Estimates from a network trained on simulations for known or invented materials (not first-principles results)

[ML-r2SCAN] CuVTi₂O₅ (space group I4): predicted E_gap = 0.09 eV
[ML-HSE06+SOC] CdₓMg₁₋ₓS (x = 0.3125)/Si₁₋ₓGeₓ (x = 0.5) heterojunction on Ge(001) (remark: this method failed a lab check): barrier height for electrons going from Cd₀.₃₁₂₅Mg₀.₆₈₇₅S to Si₀.₅Ge₀.₅ = -0.21 eV